Eu6SF23 in P-1 was studied in ML-DFT-r2SCAN, where its predicted band gap equals 0.00 eV. Within ML-r²SCAN+U, FeTi2SbO8 in #5 is found to have a predicted band gap of 2.27 eV. Ba2NaGa3Ge2H6 in #44 was studied in ML-DFT-r2SCAN, where its predicted band gap equals 0.94 eV. Within ML-DFT-r2SCAN, Ti4Al2Ba in #164 is found to have a predicted band gap of 0.00 eV. Within ML-DFT-r2SCAN, Ba6Y2Al4O15 in #13 is found to have a predicted band gap of 4.71 eV. SrAu4Sn in #12 was studied in ML-rev-vdW-DF2, where its predicted band gap equals 0.00 eV. TbIn5Ga3Ag13 in #12 was studied in ML-DFT-r2SCAN (remark: 4f levels left out), where its predicted band gap equals 0.00 eV. Within ML-r²SCAN+rVV10, CrTa2S2Se4 in #7 is found to have a predicted band gap of 0.00 eV.